Approximate values from a learned model for materials that may not exist (not calculations).

ML-r²SCAN predicts that ordered Nb2Ge0.5Si0.5C (P-6m2) has a Young's modulus E of 263 GPa.

ML-HSE gives Hf2ZrPt4Bi4 (I-42m) a predicted minimum direct band gap with spin-orbit coupling of 0.75 eV.

ML-r²SCAN predicts that Li2Al2SiPbO8 (P3m1) has a hole polaron effective mass of 16.8 m0.

ML-r²SCAN with HSE06 band edges gives S vacancy in Na5MnS4 (Pmmn) (in the growth that favours it most) (remark: further charges may be stable) a formation energy E_f of the defect with charge 0 for a Fermi level at the top of the valence band of 1.07 eV.

ML-r²SCAN shifted to the HSE06 gap gives RaO2 (Cmcm) a n∞ of 1.82.

ML-r²SCAN+rVV10 shifted to the HSE06 gap predicts that C24H16N8S12 (P-1) has a Vd of 8.1.

ML-r²SCAN gives ordered K0.5Rb0.5Ta0.5Nb0.5O3 (Pnma) a transverse sound velocity of 3.89 km/s.

ML-r²SCAN predicts that NpSm6O12 (R-3) has an effective mass of holes in the a–b plane of 16.3 m0.

ML-r²SCAN predicts that YTi2Rh4Cu (R-3m) has a minimum plasma frequency of 2.76 eV.

ML-r²SCAN+rVV10 predicts that Ca(111) on La-terminated X1 oxyorthosilicate-structured La2SiO5(010) (remark: this method failed a lab check) has an angle of contact of 15 degrees.

ML-r²SCAN gives a (110) slab of cobalt orthogermanate (Imma) a direction-averaged surface stress (tensile positive) of 0.59 N/m.

ML-r²SCAN gives Ti2Cu2Mg (I4/mmm) an E(lowest non-FM order) − E(FM) of -3 meV per magnetic atom.

ML-r²SCAN predicts that Ga4Co3NiPt24 (P4/mmm) has an E_coh with spin-orbit coupling of 5.05 eV per atom.

ML-r²SCAN+rVV10 gives SrNiSb (P213) a CIE L* of 73.0.

ML-r²SCAN gives La7TiTaO8 (F-43m) a longitudinal wave velocity of 5.04 km/s.

ML-r²SCAN gives Rb3BiO4 (P-1) (at T = 300 K) a κL along c of 0.79 W/(m·K).